Surrogate-model predictions

rutile TiO2, Si_int^+2
functional: ML-predicted r2SCAN
migration barrier: 1.08 eV

zinc-blende ZnTe, K on Zn's site next to interstitial O
functional: estimated HSE06
remark: shallow levels aren't counted
transition level above valence band (+1/0): 0.05 eV

Ga2O3 (space group C2/m), B interstitial, q = +1, β-phase
functional: ML-predicted r2SCAN
migration barrier: 1.28 eV

alpha-Al2O3, Ge_Al-Se_O complex
functional: ML-HSE06
remark: shallow levels aren't counted
transition level above valence band (-1/-2): 7.56 eV

SnO2, Mn interstitial carrying total charge 0, rutile
functional: ML-r2SCAN
migration barrier: 0.3 eV

wurtzite GaN (space group P63mc), W on Ga's site next to a vacancy of N
functional: ML-estimated HSE06
remark: shallow levels aren't counted
transition level above valence band (+2/+1): 1.89 eV

h-BN (space group P63/mmc), substitutional Fe on the B sublattice next to an O_N substitution
functional: ML-estimated HSE06
remark: shallow levels aren't counted
(0/-1) level measured from the valence band maximum: 5.25 eV

diamond cubic Si, Sb_Si substitutional defect in the first coordination shell of a single Cu interstitial
functional: ML-estimated HSE06
remark: shallow levels aren't counted
ε(+1/0) referenced to the valence band edge: 0.89 eV